Machine-learning estimates, not calculations

wurtzite AlN, complex of the Si_N substitutional defect and Y at a site normally held by Al at nearest-neighbour separation | estimated HSE06 | binding energy of the pair in charge state +2 0.85 eV
monoclinic HfO2, Lu_Hf substitutional defect next to an extra C atom between lattice sites | surrogate HSE06 (remark: shallow levels aren't counted) | ε(-3/-4) referenced to the valence band edge 5.55 eV
β-Si3N4, complex of cadmium at a silicon site and a Mg_Si substitution | ML-HSE06 (remark: shallow levels aren't counted) | -3/-4 ionization level above the VBM 3.07 eV
diamond cubic Si, nearest-neighbour pair of Pd on the Si sublattice and an interstitial Cu atom | ML-predicted HSE06 (remark: shallow levels aren't counted) | position of the 0/-1 level above the VBM 0.85 eV
diamond (C), single Cr interstitial and Sn substituting for C side by side | ML-estimated HSE06 (remark: shallow levels aren't counted) | transition level above valence band (0/-1) 4.54 eV
β-Ga2O3, Mn_i-O_i complex | surrogate HSE06 (remark: shallow levels aren't counted) | +3/+2 ionization level above the VBM 1.23 eV
Y3Al5O12 (space group Ia-3d), Cl migration by the vacancy mechanism, garnet, on O's site, paired with a vacancy of O, charge +3 | ML-estimated r2SCAN | activation energy for migration 1.83 eV
TaC (space group Fm-3m), Sb_Ta-V_Ta pair, rock-salt | ML-predicted r2SCAN | migration barrier 4.83 eV
zinc-blende BAs, complex of substitutional Te on the As sublattice and a H_i interstitial | ML-HSE06 (remark: shallow levels aren't counted) | +1/0 level relative to the VBM 0.16 eV
ZrO2 (space group P21/c), B_i in the -1 charge state, monoclinic | estimated r2SCAN | migration barrier 1.75 eV
zinc-blende InP (space group F-43m), O on P's site next to interstitial Na | surrogate HSE06 (remark: shallow levels aren't counted) | (+1/0) level measured from the valence band maximum 1.02 eV
zinc-blende GaSb, Ta_Ga bound to a nearest-neighbour Ga vacancy carrying total charge +1 | ML-r2SCAN | migration barrier 1.77 eV